Within ML-r2SCAN+rVV10, In2UO3 [C2/m] is found to have a second-order elastic constant C<sub>12</sub> of 36 GPa.
Within ML-r²SCAN, monoclinic Ti<sub>2</sub>MnSi<sub>4</sub>Ni [Pm] is found to have an interband part of Im ε(ω) at a photon energy of 5 eV of 14.0.
Within ML-r²SCAN, hexagonal RhGa<sub>6</sub>Si<sub>4</sub> [P-6m2] (remark: probably metallic, and in good metals electrons carry most of the heat) is found to have a minimal lattice thermal conductivity (k<sub>min</sub>) of 0.787 W/(m·K).
Within ML-GGA-PBEsol, a neutral Pd vacancy in Sr3Pd2P [Pnma] is found to have a net moment change per monovacancy (ΔM<sub>vac</sub>) of 0.001 Bohr magnetons.